Machine-learning estimates, not calculations

{"formula": "Cr (110) coating on Ca-terminated CaZrO3 (010) (orthorhombic perovskite structure)", "xc": "ML-estimated r2SCAN+rVV10", "remark": "this method failed a lab check: a work of adhesion's change between two substrates", "interfacial work of separation [J m⁻²]": 1.3}
{"formula": "bcc Ta (111)/monoclinic Zn3Mo2O9 (001)", "xc": "ML-estimated r2SCAN+rVV10", "remark": "this method failed a lab check: work of separation", "interfacial work of separation [J m⁻²]": 3.05}
{"formula": "L10 NbIr (101)/rhombohedral MgB9N (0001)", "xc": "ML-estimated r2SCAN+rVV10", "remark": "this method failed a lab check: work of separation", "interfacial work of separation [J m⁻²]": 5}
{"formula": "Fm-3m ThN(100) on Imm2 Cu2GeTe3(101)", "xc": "ML-estimated r2SCAN+rVV10", "interfacial work of separation [J m⁻²]": 1.73}
{"formula": "P21/m Ta2Se3(10-1) on Cmc21 Si2N2O(110)", "xc": "ML-estimated r2SCAN+rVV10", "remark": "this method failed a lab check: work of separation", "interfacial work of separation [J m⁻²]": 0.56}
{"formula": "Sr(001) on Ni2B(101) (CuAl2 structure)", "xc": "ML-estimated r2SCAN+rVV10", "remark": "this method has passed no lab check, and failed one on pairs that react", "interfacial work of separation [J m⁻²]": 2.34}
{"formula": "η′-Cu6Sn5 (110)/orthorhombic BaB2Se6 (001)", "xc": "ML-estimated r2SCAN+rVV10", "remark": "this method failed a lab check: work of separation", "interfacial work of separation [J m⁻²]": 0.51}
{"formula": "cubic LaPd3 (100)/tetragonal TlInSe2 (211)", "xc": "ML-estimated r2SCAN+rVV10", "remark": "this method failed a lab check: work of separation", "interfacial work of separation [J m⁻²]": 1.59}
{"formula": "Ir(001) on SiC(10−10) (4H structure)", "xc": "ML-estimated r2SCAN+rVV10", "remark": "this method failed its lab check", "interfacial work of separation [J m⁻²]": 4}
{"formula": "cubic Fe (110)/cubic GaAs (111)A", "xc": "ML-estimated r2SCAN+rVV10", "remark": "this method failed a lab check: work of separation", "interfacial work of separation [J m⁻²]": 2.48}
{"formula": "cubic HfN (100)/SiO2 (110) (I-42d)", "xc": "ML-estimated r2SCAN+rVV10", "remark": "this method failed a lab check: work of separation", "interfacial work of separation [J m⁻²]": 1.75}
{"formula": "hexagonal Ti5Si3 (10-11)/orthorhombic Nb2B3 (010)", "xc": "ML-estimated r2SCAN+rVV10", "interfacial work of separation [J m⁻²]": 4.5}